Estimates for ideal, clean interfaces

AlF3 (0001)/SnSe (100) [Pnma] junction
functional: ML-r2SCAN+rVV10
work of separation: 0.2 J/m²